Surrogate-model predictions

[estimated r²SCAN+rVV10] tetragonal ZnGeAs2(100) covered by cubic Ir2P(100) (remark: this method failed a lab check: work of separation): work of separation = 3.42 J/m²
[estimated r²SCAN+rVV10] hexagonal HfB2(11-20) covered by orthorhombic YGe(001): work of separation = 2.76 J/m²